Estimates for ideal, clean interfaces

According to ML-r²SCAN+rVV10, a hexagonal Mg(101̄0)/L12 VRh₃(110) stack has a work of separation of 3.47 J/m².

At the ML-r²SCAN+rVV10 level, P63/mmc C(0001) on Pmmn Cu3Ge(001) shows a work of separation of 0.45 J/m².

At the ML-r²SCAN+rVV10 level, P63/mmc Cr2AlC(10-10) on R3m BaTiO3(11-20) (remark: this method failed a lab check: work of separation) shows a work of separation of 1.12 J/m².

According to ML-r²SCAN+rVV10, a hexagonal AlB₂(101̄2)/tetragonal BaZrN₂(001) stack (remark: this method failed a lab check: work of separation) has a work of separation of 1.4 J/m².